Neural-network predictions for possibly hypothetical materials:

CaCsGa2Al2 (Pmma) | ML-r²SCAN | color coordinate L* 78.6
Y35Sc5Bi24N8 (Pnma) | ML-r²SCAN | color coordinate L* 68.2
Ca4Hf3AlZn30Pt16 (R-3m) | ML-r²SCAN | color coordinate L* 81.2
La12Mg8Ti15Ga3Si2 (Pmn21) | ML-r²SCAN | color coordinate L* 81.1
Y3S2 (Cm) | ML-r²SCAN | color coordinate L* 74.1
AlPd4Pt4 (I4/mmm) | ML-r²SCAN | color coordinate L* 86.0
Ga2CoCa (R-3m) | ML-r²SCAN | color coordinate L* 76.2
Cr2RhFe (Cmmm) | ML-r²SCAN | color coordinate L* 81.6
Ti6Fe4GeC6As (Pm) | ML-r²SCAN | color coordinate L* 75.7
LaPdNi4 (F-43m) | ML-r²SCAN | color coordinate L* 80.7
In4W6N9 (R3m) | ML-r²SCAN | color coordinate L* 72.2
Pd5Pt6Ga (Immm) | ML-r²SCAN | color coordinate L* 87.5
Ba3AuGa (Fmmm) | ML-r²SCAN | color coordinate L* 76.7
SrWB4 (Cmmm) | ML-r²SCAN | color coordinate L* 71.2
Pt2Bi3 (P21/m) | ML-r²SCAN+rVV10 | color coordinate L* 83.0
Ir5Ga2Si (Pbam) | ML-r²SCAN | color coordinate L* 79.9
Mg4Ag15Sb (P4/mmm) | ML-r²SCAN | color coordinate L* 89.3
SrSn4Rh4Au2 (P3m1) | ML-r²SCAN | color coordinate L* 76.7
SrBa2Sn (Cmcm) | ML-r²SCAN | color coordinate L* 73.8
LaRh4Au (P-62m) | ML-r²SCAN | color coordinate L* 83.3
Sc2MoGa5 (I4mm) | ML-r²SCAN | color coordinate L* 78.9
TiRh2 (Pnma) | ML-r²SCAN | color coordinate L* 80.4
Th5Pb4 (P63/mcm) | ML-r²SCAN | color coordinate L* 79.7
Sc3TiSb2Bi2 (P3m1) | ML-r²SCAN | color coordinate L* 73.6
Pd2HfIn (P4/mmm) | ML-r²SCAN | color coordinate L* 74.1
Y4Tm8Sn6Ru3 (R3m) | ML-r²SCAN | color coordinate L* 74.9
BaYSc4GaFe5 (Pm-3m) | ML-r²SCAN | color coordinate L* 75.5
CaLa4YLu2S8 (P4/mmm) | ML-r²SCAN | color coordinate L* 62.6
LaHfTi6Cu11Ir5 (Immm) | ML-r²SCAN | color coordinate L* 78.2
La6CoRh2Ti (R3) | ML-r²SCAN | color coordinate L* 78.6
CoIn6Ge2 (P-62m) | ML-r²SCAN | color coordinate L* 87.6
ordered Al0.25Ga0.75Mn (P4/mmm) | ML-r²SCAN | color coordinate L* 76.3